Estimates for ideal, clean interfaces

tetragonal TaO2(100)/tetragonal AgGaS2(103) interface by surrogate r²SCAN+rVV10 (remark: this method failed a lab check: work of separation) => work of separation 0.97 J m⁻²
cubic Ir(111)/PbFCl-type LaSF(001) interface by surrogate r²SCAN+rVV10 (remark: this method failed a lab check: work of separation) => work of separation 1.82 J m⁻²
trigonal Ag2BaS2(10-11)/rhombohedral SmSI(0001) interface by surrogate r²SCAN+rVV10 => work of separation 0.32 J m⁻²
tetragonal Nb3B2(100)/orthorhombic CuSbS2(001) interface by surrogate r²SCAN+rVV10 (remark: this method failed a lab check: work of separation) => work of separation 3.64 J m⁻²
cubic YPt3(110)/cubic LuRh2(110) interface by surrogate r²SCAN+rVV10 => work of separation 4.36 J m⁻²
I41md NbP(001) on I-4 ZnGa2Se4(100) by surrogate r²SCAN+rVV10 (remark: this method failed a lab check: work of separation) => work of separation 1.58 J m⁻²
cubic ZnS(100)/cubic AlP(100) interface by surrogate r²SCAN+rVV10 => work of separation 2.78 J m⁻²
I4/mmm TiH2(101) on Im-3m K(110) by surrogate r²SCAN+rVV10 => work of separation 0.64 J m⁻²
orthorhombic ScGe2(010)/hexagonal Mo2GaC(0001) interface by surrogate r²SCAN+rVV10 => work of separation 4.52 J m⁻²
cubic TiW(100) [bcc (100)]/triclinic Bi4O7(010) interface by surrogate r²SCAN+rVV10 (remark: this method failed a lab check: work of separation) => work of separation 3.19 J m⁻²
rhombohedral Bi(01-12)/rock-salt LuN(100) interface by surrogate r²SCAN+rVV10 (remark: this method failed a lab check: work of separation) => work of separation 0.88 J m⁻²
orthorhombic BaZnF4(010)/orthorhombic LaScO3(100) interface by surrogate r²SCAN+rVV10 => work of separation 1.03 J m⁻²
tetragonal ZrS(001)/rutile IrO2(110) interface by surrogate r²SCAN+rVV10 => work of separation 2.36 J m⁻²
hexagonal AuSn(10-11)/trigonal Ni2In3(01-11) interface by surrogate r²SCAN+rVV10 => work of separation 2.25 J m⁻²
trigonal Ti2O(0001)/cubic CdTe(111)B interface by surrogate r²SCAN+rVV10 (remark: this method failed a lab check: work of separation) => work of separation 2.54 J m⁻²
tetragonal SrMoO4(101)/tetragonal Ca4As2O(101) interface by surrogate r²SCAN+rVV10 => work of separation 0.8 J m⁻²
Cmcm Pd3Te2(021) on Fm-3m Li2S(111) by surrogate r²SCAN+rVV10 (remark: this method failed a lab check: work of separation) => work of separation 0.65 J m⁻²
orthorhombic ScSi(010)/cubic ZrO2(110) interface by surrogate r²SCAN+rVV10 (remark: this method failed a lab check: work of separation) => work of separation 2.19 J m⁻²
monoclinic Ni3Sn4(001)/cubic LaCd(100) interface by surrogate r²SCAN+rVV10 => work of separation 2.48 J m⁻²
Ti-terminated Ti2AlN(0001) with a Rh(001) overlayer by surrogate r²SCAN+rVV10 (remark: this method has passed no lab check, and failed one on pairs that react) => work of separation 6.83 J m⁻²
tetragonal Hf2Ge(101)/rhombohedral Bi(01-15) interface by surrogate r²SCAN+rVV10 => work of separation 1.68 J m⁻²
Cmce CoGe2(201) on C2/c Ba2ZnO3(001) by surrogate r²SCAN+rVV10 (remark: this method failed a lab check: work of separation) => work of separation 1.07 J m⁻²
Pm-3m HoHg(100) on P63/mmc Zn(0001) by surrogate r²SCAN+rVV10 => work of separation 2.19 J m⁻²
cubic CsAu(110)/monoclinic MgV2O6(001) interface by surrogate r²SCAN+rVV10 => work of separation 0.36 J m⁻²